Predictions of a model fitted to DFT for known or invented materials.

When antisite N on the C sublattice (NC) in C$_{7}$H$_{7}$NO$_{4}$S (space group No. 14) (defect formation energy minimized over growth conditions) is calculated with ML-r2SCAN with HSE06 band edges (remark: further charges may be stable), the formation energy with the Fermi level at midgap is 1.5 eV.
When As on Se's site in Ga7Se10 (space group R32) (in the growth that favours it most) is calculated with ML-r2SCAN+rVV10 with HSE06 band edges (remark: further charges may be stable), the formation energy with the Fermi level at midgap is 0.6 eV.
We ran an ML model of the study of a defect (r2SCAN, against HSE06's band edges) on interstitial H in AgAlTi2O6 (space group R-3) (remark: further charges may be stable) and found that its ΔE$_{f}$ of the defect at midgap under optimal growth conditions for its formation is 1.2 eV.
We ran ML-r2SCAN with HSE06 band edges on a vacancy on the P sublattice (VP) in Ca$_{3}$AlP$_{3}$ (space group No. 14) (defect formation energy minimized over growth conditions) (remark: further charges may be stable) and found that its formation energy with the Fermi level at midgap is 1.1 eV.
When a Sn-on-In substitution (SnIn) in ordered InAs$_{0.75}$P$_{0.25}$ (space group No. 25) (defect formation energy minimized over growth conditions) is calculated with ML-r2SCAN+rVV10 with HSE06 band edges (remark: further charges may be stable), the formation energy with the Fermi level at midgap is -0.2 eV.
When a vanadium-on-Sr substitution in Sr$_{4}$Ti$_{3}$Al$_{4}$Si$_{4}$O$_{24}$ (space group No. 59) is calculated with an ML model of the study of a defect (r2SCAN+rVV10, against HSE06's band edges) (remark: further charges may be stable), the ΔE$_{f}$ of the defect at midgap under optimal growth conditions for its formation is 1.5 eV.
When the Na interstitial ($\mathrm{Na_{i}}$) in SrSn$_{2}$O$_{5}$ (space group No. 19) is calculated with an ML model of the study of a defect (r2SCAN, against HSE06's band edges) (remark: further charges may be stable), the ΔE$_{f}$ of the defect at midgap under optimal growth conditions for its formation is 0.2 eV.
When La on Ag's site in AgScSe2 (space group P-3m1) (in the growth that favours it most) is calculated with ML-r2SCAN with HSE06 band edges (remark: further charges may be stable), the formation energy with the Fermi level at midgap is 1.9 eV.
When interstitial In in ZnIn2S4 (space group P-42m) (in the growth that favours it most) is calculated with ML-r2SCAN+rVV10 with HSE06 band edges (remark: further charges may be stable), the formation energy with the Fermi level at midgap is 0.8 eV.
We ran ML-r2SCAN with HSE06 band edges on Cl on O's site in LiC2O2 (space group C2/m) (in the growth that favours it most) (remark: further charges may be stable) and found that its formation energy with the Fermi level at midgap is 2.3 eV.
When an Al-on-Si substitution (AlSi) in Tb$_{3}$CuSiSe$_{7}$ (space group No. 173) (defect formation energy minimized over growth conditions) is calculated with ML-r2SCAN with HSE06 band edges (remark: further charges may be stable), the formation energy with the Fermi level at midgap is -0.2 eV.
When a vacancy on the F sublattice (VF) in ordered In$_{0.5}$Al$_{0.5}$F$_{2}$ (space group No. 62) (defect formation energy minimized over growth conditions) is calculated with ML-r2SCAN with HSE06 band edges (remark: further charges may be stable), the formation energy with the Fermi level at midgap is 1.8 eV.
We ran ML-r2SCAN+rVV10 with HSE06 band edges on antisite Li on the Zn sublattice ($\mathrm{Li_{Zn}}$) in Li$_{3}$MgVZn$_{4}$S$_{9}$ (space group No. 8) (defect formation energy minimized over growth conditions) (remark: further charges may be stable) and found that its formation energy with the Fermi level at midgap is 0.5 eV.
When the O interstitial ($\mathrm{O_{i}}$) in RbTlAu$_{2}$S$_{2}$ (space group No. 38) is calculated with an ML model of the study of a defect (r2SCAN+rVV10, against HSE06's band edges) (remark: further charges may be stable), the ΔE$_{f}$ of the defect at midgap under optimal growth conditions for its formation is 1.2 eV.
We ran ML-r2SCAN+rVV10 with HSE06 band edges on a Se-on-Si substitution (SeSi) in SiAs$_{4}$S$_{8}$ (space group No. 216) (defect formation energy minimized over growth conditions) (remark: further charges may be stable) and found that its formation energy with the Fermi level at midgap is 0.7 eV.
We ran an ML model of the study of a defect (r2SCAN+rVV10, against HSE06's band edges) on Mn on V's site in V2O5 (space group Pnma) (remark: further charges may be stable) and found that its ΔE$_{f}$ of the defect at midgap under optimal growth conditions for its formation is 1.7 eV.
We ran an ML model of the study of a defect (r2SCAN+rVV10, against HSE06's band edges) on a Se-on-Br substitution (SeBr) in AlPaBr$_{6}$Cl$_{2}$ (space group No. 5) (remark: further charges may be stable) and found that its ΔE$_{f}$ of the defect at midgap under optimal growth conditions for its formation is 1.3 eV.
When Sc on Si's site in Be2Cr3Si7 (space group P21) (in the growth that favours it most) is calculated with ML-r2SCAN with HSE06 band edges (remark: further charges may be stable), the formation energy with the Fermi level at midgap is 2.4 eV.
We ran ML-r2SCAN+rVV10 with HSE06 band edges on F on S's site in TiS2 (space group P-3m1) (in the growth that favours it most) (remark: further charges may be stable) and found that its formation energy with the Fermi level at midgap is 0.4 eV.
When a Sr vacancy defect in strontium gallium tin phosphide (Sr2GaSnP) (space group P2_1/m, #11) (Δμ at the growth limit of lowest defect ΔHf) is calculated with ML-r2SCAN+rVV10 with HSE06 band edges (remark: further charges may be stable), the formation energy with the Fermi level at midgap is 2.7 eV.
When Se on Al's site in Al5P3Se3 (space group Pmm2) (in the growth that favours it most) is calculated with ML-r2SCAN with HSE06 band edges (remark: further charges may be stable), the formation energy with the Fermi level at midgap is 3.0 eV.
When a N-on-Te substitution (NTe) in Sb$_{2}$Te$_{2}$Se (space group No. 166) (defect formation energy minimized over growth conditions) is calculated with ML-r2SCAN+rVV10 with HSE06 band edges (remark: further charges may be stable), the formation energy with the Fermi level at midgap is 2.6 eV.
When a vacancy on the Pr sublattice (VPr) in PrY$_{3}$S$_{6}$ (space group No. 11) (defect formation energy minimized over growth conditions) is calculated with ML-r2SCAN+rVV10 with HSE06 band edges (remark: further charges may be stable), the formation energy with the Fermi level at midgap is 2.2 eV.
When a Ga-on-S substitution (GaS) in CsZnNpS$_{3}$ (space group No. 63) (defect formation energy minimized over growth conditions) is calculated with ML-r2SCAN with HSE06 band edges (remark: further charges may be stable), the formation energy with the Fermi level at midgap is 2.3 eV.